# Machine-learning estimates for known or invented materials (not calculations)

Within ML-DFT-r2SCAN, Co2NiGa4 [I4/mmm] is found to have an enthalpy of formation of -0.20 eV/atom. monoclinic BeMnNbN3 [Cc, No. 9] was studied in ML-DFT-r2SCAN, where its bulk elastic modulus equals 162 GPa.